{"formula": "a-Hf0.44Al0.29Zr0.17Ti0.1O1.855", "xc": "ML-r²SCAN with HSE06's shift", "remark": "a learned potential made the glass; this method failed a lab check", "estimated Tauc gap [eV]": 4.41}
{"formula": "Ir8Al", "sg": "I4/mmm", "case": "(411) surface", "xc": "ML-r²SCAN", "surface energy [J/m2]": 2.57}
{"formula": "tetragonal RhFeInSi2", "sg": "I-4m2", "case": "silicon diffusing interstitially, path: the easiest", "xc": "ML-r²SCAN on a learned potential's paths", "migration barrier [eV]": 0.85}
{"formula": "tantalum(V) nitride (110)–nickel monoaluminide (110) interface", "xc": "ML-r²SCAN+rVV10", "remark": "this method failed a lab check", "work of separation [J/m²]": 1.50}
{"formula": "monoclinic Np2Y3La6Sr4K15O30", "sg": "C2/c", "xc": "ML-r²SCAN", "mean lattice thermal conductivity with one isotope of each element at 300 K by the Boltzmann equation in r2SCAN [W/(m K)]": 2.23}
{"formula": "monolayer PtSe2 on NiSi2(111)", "xc": "ML-r²SCAN+rVV10 with HSE06 band edges", "remark": "this method failed a lab check", "electron barrier [eV]": 0.81}
{"formula": "orthorhombic TiFe10Pb3O20", "sg": "Aea2", "xc": "ML-r²SCAN+U", "bulk modulus [GPa]": 92}
{"formula": "amorphous Ge14Ga9Te45S32", "xc": "ML-r²SCAN+rVV10", "remark": "a learned potential made the glass", "Young's modulus [GPa]": 22.1}
{"formula": "triclinic Mo2HgCaO8", "sg": "P-1", "case": "Y_{Ca}, under the most favorable growth conditions for the defect", "xc": "ML-r²SCAN with HSE06 band edges", "remark": "further charges may be stable", "formation energy with Fermi level in mid gap [eV]": -0.34}
{"formula": "hexagonal Ru4C", "sg": "P63/mmc", "xc": "ML-r²SCAN", "remark": "without LO-TO splitting", "highest zone-center phonon frequency [cm-1]": 557}
{"formula": "a-Si0.75Sr0.25O1.75", "xc": "ML-r²SCAN+rVV10", "remark": "a learned potential made the glass", "Young's modulus [GPa]": 62}
{"formula": "TiW3B4", "sg": "Amm2", "case": "(015) surface", "xc": "ML-BEEF-vdW, on RPBE's structures", "adsorption energy of CH3 by BEEF-vdW [eV]": 0.29}
{"formula": "zirconia with a largely disordered Al3Cd metal gate, with 7 O/nm² at the interface", "xc": "ML-r²SCAN", "remark": "a learned potential made the glass", "unrelaxed work of separation [J/m²]": 3.69}
{"formula": "rhombohedral PtLi8O6", "sg": "R-3", "xc": "ML-r²SCAN", "estimated band gap [eV]": 2.74}
{"formula": "amorphous Ge0.9Y0.1O1.95 on GaN", "xc": "ML-r²SCAN with hybrid band edges", "remark": "a learned potential made the glass; this method failed a lab check", "electron barrier [eV]": 0.98}
{"formula": "CuAl on ZnS(001)", "xc": "ML-r²SCAN with HSE06 band edges", "remark": "this method failed a lab check", "electron barrier [eV]": 1.12}
{"formula": "Y6As2Te3Se", "sg": "C2/m", "xc": "ML-r²SCAN+rVV10", "shear modulus [GPa]": 44.8}
{"formula": "monoclinic MnPbO3", "sg": "Cc", "xc": "ML-r²SCAN+U and HSE06", "electronic permittivity": 6.84}
{"formula": "hafnium oxide with an In3Ru metal gate", "xc": "ML-r²SCAN", "remark": "a learned potential made the glass", "unrelaxed work of separation [J/m²]": 0.48}
{"formula": "β-AlInxGa1−xO3 (x = 0.25)/β-Al0.75In0.5Ga0.75O3 interface on a (001) β-Al0.75Ga1.25O3 substrate", "xc": "an ML model of a dielectric-dependent hybrid + SOC", "remark": "this method failed a lab check", "hole barrier from the first layer into the second [eV]": -0.30}
{"formula": "a-La0.5Mg0.35Si0.15O1.4", "xc": "ML-r²SCAN", "remark": "a learned potential made the glass", "estimated gap with tail states [eV]": 3.98}
{"formula": "orthorhombic TcGd3O7", "sg": "Amm2", "xc": "ML-r²SCAN", "estimated band gap [eV]": 0.52}
{"formula": "monoclinic Ca3Tl2Br8", "sg": "C2/m", "xc": "ML-r²SCAN+rVV10", "hole mass [m_e]": 2.08}
{"formula": "a-Na0.44La0.43Ta0.13O1.19", "xc": "ML-r²SCAN with HSE06's shift", "remark": "a learned potential made the glass; this method failed a lab check", "estimated Tauc gap [eV]": 4.70}